Cd4Te3Se in R3m, Li on Cd's site, in the growth that favours it most; ML-r2SCAN+rVV10 with HSE06 band edges (remark: further charges may be stable); formation energy with Fermi level in mid gap: 0.3 eV
LaGa₂As₂ in P2₁/c, point defect V_{Ga}, Δμ at the growth limit of lowest defect ΔHf; ML-r2SCAN+rVV10 with HSE06 band edges (remark: further charges may be stable); formation energy with Fermi level in mid gap: 1.4 eV
Al₂GeO₅ in P1̄, point defect V_{Al}, Δμ at the growth limit of lowest defect ΔHf; ML-r2SCAN with HSE06 band edges (remark: further charges may be stable); formation energy with Fermi level in mid gap: 3.9 eV
RbNbO₃ in C2/m, point defect F_{O}, Δμ at the growth limit of lowest defect ΔHf; ML-r2SCAN with HSE06 band edges (remark: further charges may be stable); formation energy with Fermi level in mid gap: -0.9 eV
LiTl₂ScCl₆ in Fm3̄m, point defect As_{Li}; an ML model of the study of a defect (r2SCAN+rVV10, against HSE06's band edges) (remark: further charges may be stable); defect's formation energy in mid-gap, under the growth that favours it: 1.0 eV
Ra₆Sr₂Si₃GeSe₈S₈ in P2₁/m, point defect Siᵢ, Δμ at the growth limit of lowest defect ΔHf; ML-r2SCAN with HSE06 band edges (remark: further charges may be stable); formation energy with Fermi level in mid gap: 3.1 eV
Cu₂AlSi₂As₃Se₂ in Imm2, point defect Kᵢ; an ML model of the study of a defect (r2SCAN, against HSE06's band edges) (remark: further charges may be stable); defect's formation energy in mid-gap, under the growth that favours it: 3.5 eV
BaAg₂SnTeS₃ in P1, point defect F_{S}, Δμ at the growth limit of lowest defect ΔHf; ML-r2SCAN+rVV10 with HSE06 band edges (remark: further charges may be stable); formation energy with Fermi level in mid gap: 1.5 eV
Sr₃ScInSb₄ in C2, point defect Ti_{Sb}; an ML model of the study of a defect (r2SCAN, against HSE06's band edges) (remark: further charges may be stable); defect's formation energy in mid-gap, under the growth that favours it: 2.9 eV
K2Au2P2Se6 in C2/m, K on P's site, in the growth that favours it most; ML-r2SCAN with HSE06 band edges (remark: further charges may be stable); formation energy with Fermi level in mid gap: 2.5 eV
Nb₂In₃Ag₂As₂AuS₆ in P4̄m2, point defect Agᵢ; an ML model of the study of a defect (r2SCAN+rVV10, against HSE06's band edges) (remark: further charges may be stable); defect's formation energy in mid-gap, under the growth that favours it: 0.6 eV
CdSiAs₂ in Pca2₁, point defect Mg_{Si}, Δμ at the growth limit of lowest defect ΔHf; ML-r2SCAN+rVV10 with HSE06 band edges (remark: further charges may be stable); formation energy with Fermi level in mid gap: 1.0 eV